# Output of a DFT surrogate (not calculations)

1. BaMo2O6 (1 2 0) surface in Cmcm, No. 63: ML-r²SCAN surface energy 0.83 J m-2